Estimates, from a fitted model

Each compound, then its ML-estimated Debye temperature [K]
FIn | 194
BrSb | 134
GeB5H11Si3 | 345
Pt4Ni | 272
LuMoMn | 278
Fe2CeSi2 | 398
Si1.7CoTe0.3 | 478
Mn3Hf | 350